These calculated values have been blurred a little, so none is exact.

System: chlorine diffusing interstitially in AlAs (-1 charge state) (remark: r2SCAN's barrier changed by -0.40 eV from the smaller supercell to the larger, so it may not be converged in the cell's size); functional: approximate r2SCAN meta-GGA; E_mig for 3D diffusion: 0.7 eV.
Method: approximate r²SCAN+rVV10; property: unrelaxed separation energy per unit area; structure: the gold(110)/monolayer MoSSe (Se side down) junction; value: about 1.05 J/m^2.
Evaluating the hole injection barrier for Hf₂Au on zinc sulfide (001) (remark: this method failed its lab check) with approximate r²SCAN with HSE06 band edges gives about 2.2 eV.
Evaluating the segregation energy normalised per defect for a Σ13(510) GB in Cu with C_i (site 1) + O_Cu (roomy site) + vacancy (tight site) with approximate HSE06 (Ansatz, on a learned potential's structure, coarse mesh) gives -1.08 eV.
At the approximate r2SCAN meta-GGA level, the activation barrier for 3D migration (upper bound) for Co migration by the interstitial mechanism in Al2O3 (R-3c, corundum, charge +3) (remark: At the highest saddle the closed shell isn't the lowest electronic state; If the spin changes on the way, to 4 unpaired electrons, the barrier in r2SCAN in the smaller cell could be as low as 4.15 eV; If the spin changes on the way, to 2 unpaired electrons, the barrier in r2SCAN could be as low as 3.87 eV; If the spin changes on the way, to 2 unpaired electrons, the barrier in HSE06 could be as low as 3.60 eV) is 5.4 eV.
Estimated highest TS energy among impurity hops for F migration by the vacancy mechanism in La2O3 (P-3m1, hexagonal, on O's site, paired with a vacancy of O, charge +3) (remark: The guest and the vacancy have formal charges of one sign, so they may repel, and be kept together only by the definition) (approximate r2SCAN meta-GGA): about 1.00 eV.
